Predictions of a model fitted to DFT for materials that may not exist.

an ML model of a learned potential gives amorphous Ta47Al44Y9 oxide a mass density (ρ) of 5.62 g cm⁻³.
ML-r2SCAN with HSE06 band edges gives the point defect Te_As in cobalt diarsenide [P21/c] (remark: further charges may be stable) a transition level ε(0/+) measured from the VBM of 0.40 eV.
ML-r2SCAN gives Au2Cu4Ba18Se3 [P31m] a plasma frequency ωp of 1.13 eV.
ML-r2SCAN gives Y2Zr2U2Zn2O15 [P-1] a modulus of rigidity of 58 GPa.
ML-r2SCAN predicts that the point defect V_Pt^0 in AlPt2Ba [Pnma] (Pt-rich) has an E_form of 1.58 eV.
ML-r2SCAN gives YGa2/InGaAs2(001) a specific interface energy γi of 0.07 J/m2.
an ML model of the study of adsorption in HSE06 (starting from r2SCAN's structures) predicts that the (0001) surface of Cu2Te3 [R-3m] has a hybrid-DFT (HSE06) adsorption energy for *H of 0.34 eV.
ML-r2SCAN, quasi-harmonic to first order gives Cu3Ta4Hf5N5 [R3m] a mean linear thermal expansion coefficient at 300 K from r2SCAN of 7.0 ppm/K.
ML-r2SCAN, quasi-harmonic to first order gives ScZr2PtN [I4/mcm] a mean linear thermal expansion coefficient at 300 K from r2SCAN of 7.3 ppm/K.
ML-r2SCAN gives Ca3Nb6O11 [C2/c] a direction-averaged coefficient of linear thermal expansion (CLTE) at 300 K of 5.9 ppm/K.
ML-r2SCAN+rVV10 predicts that Cs2GeAt2Cl4 [I4/mmm] has an E_f of -1.41 eV atom⁻¹.
ML-r2SCAN gives the (010) surface plane of Zr4PN2 [Cmcm] a surface energy σ of 1.90 J/m2.
ML-r2SCAN gives the (010) surface of BaZr3Pb2O9 [Pmma] an IP of 5.17 eV.
ML-r2SCAN predicts that CuPtAg2Y4 [R-3m] has a B0 of 84 GPa.
ML-r2SCAN+rVV10 gives the (100) surface plane of Mn8Zr7HfBa16Te40 [Cm] (from the bulk band edges) an IP of 4.39 eV.
ML-r2SCAN predicts that melt-quenched amorphous SiAlON (23.8 at.% Si, 13.4 at.% Al, 53.4 at.% O and 9.4 at.% N) (remark: a learned potential made the glass) has a zero-frequency dielectric constant of 5.85.
ML-r2SCAN gives PtVAs [F-43m] (remark: without LO-TO splitting) a highest optical phonon frequency at Γ of 231 cm^-1.
ML-r2SCAN predicts that Co3Ca2Si [R-3m] has an E_f of -0.09 eV atom⁻¹.
ML-r2SCAN+rVV10 with HSE06 band edges gives the point defect Cl_O in anti-Ruddlesden–Popper Bi2Ca4O (remark: further charges may be stable) a transition level ε(0/+) measured from the VBM of 1.38 eV.
ML-r2SCAN predicts that a-SiO2/(Mg,Bi)Ox/a-HfO2 (Mg:Bi = 75:25 in the interlayer) (remark: a learned potential made the glass; this method failed a lab check; the HfO2 is largely crystalline) has a ΔVt of -0.520 V.
ML-r2SCAN+rVV10 gives Pb2RuSc2O11 [Pmma] an estimated energy gap of 0.16 eV.
ML-PBEsol predicts that TlPd6NiH2 [P4/mmm] has an estimated energy gap of 0.00 eV.
ML-r2SCAN+rVV10 with HSE06 band edges predicts that the point defect Br_O in Ga16H12K2O6 [P21/c] (remark: further charges may be stable) has a transition level ε(-/0) measured from the VBM of 1.75 eV.
ML-r2SCAN+rVV10 gives BeCs2Te2 [Ibam] an E_f of -1.02 eV atom⁻¹.
ML-r2SCAN predicts that AgHgSr [R-3m] has an estimated energy gap of 0.00 eV.
ML-r2SCAN gives a-SiO2/(C,Y)Ox/a-HfO2 (C:Y = 75:25 in the interlayer) (remark: a learned potential made the glass; this method failed a lab check; the HfO2 is largely crystalline) a ΔVt of -0.505 V.
ML-r2SCAN+rVV10 gives melt-quenched amorphous zinc tin gallium oxide (Sn/(Zn+Sn+Ga) = 0.44, Ga/(Zn+Sn+Ga) = 0.11) (remark: a learned potential made the glass) a mass density (ρ) of 6.15 g cm⁻³.
ML-r2SCAN predicts that Hf3Pd4Ca [R-3m] has a modulus of rigidity of 32.4 GPa.
ML-r2SCAN gives ZrPd4Sb [Cmmm] an estimated energy gap of 0.00 eV.
ML-GW (G0W0@r2SCAN) predicts that KCuPO4·H2O [P21/c] has an estimated energy gap of 4.14 eV.
ML-r2SCAN gives MgB [I41/amd] an estimated energy gap of 0.00 eV.
ML-r2SCAN gives NiLa4BAs3 [P-6] a B0 of 73 GPa.